Machine-learning estimates, not calculations

Pm-3n Nb3Pt(110)/I4/mcm Nb5Ge3(110) | ML-r2SCAN+rVV10 | ideal work of separation: 4.75 J/m2
CuZn(110) on LaInO3(001) (orthorhombic perovskite structure) | ML-r2SCAN+rVV10 (remark: this method failed a lab check: a work of adhesion's change between two substrates) | ideal work of separation: 1.38 J/m2
P4_2/mnm GeO2(101)/Fm-3m SrS(100) | ML-r2SCAN+rVV10 | ideal work of separation: 1 J/m2
I-4 ZnIn2Se4(100)/P-4m2 Ga2AsP(001) [zincblende (100)] | ML-r2SCAN+rVV10 | ideal work of separation: 0.8 J/m2